# Neural-network predictions for possibly hypothetical materials (not first-principles results)

With ML-r2SCAN, we obtain for tetragonal BaY<sub>4</sub>Ag<sub>5</sub> [P4/mmm] a plasmonic quality −ε1/ε2 at 633 nm of 0.40. With ML-r2SCAN, we obtain for Hf4SbAsP2 [Pmc21] (remark: probably metallic, and in good metals electrons carry most of the heat) a minimum lattice thermal conductivity of 0.783 W/(m K).